Surrogate-model predictions

bixbyite Sc2O3, N on O's site next to Na on Sc's site; ML-estimated HSE06; binding energy for N_O(+1) + Na_Sc(-2) → N_O–Na_Sc(-1): 0.98 eV
fluorite CaF2, one S atom in place of a host F atom in the first coordination shell of a single Si atom replacing Ca; ML-predicted HSE06; binding energy associated with S_F(-1) + Si_Ca(0) → S_F–Si_Ca(-1): 1.65 eV
3C-SiC (F-43m), Ga_C-Mn_i pair; ML-estimated HSE06; binding energy for Ga_C(0) + Mn_i(+2) → Ga_C–Mn_i(+2): 1.59 eV
wurtzite AlN, interstitial H with Se substituting for N as its nearest neighbour; estimated HSE06; binding energy (attraction positive) for Se_N(+1) + H_i(+1) → Se_N–H_i(+2): -0.34 eV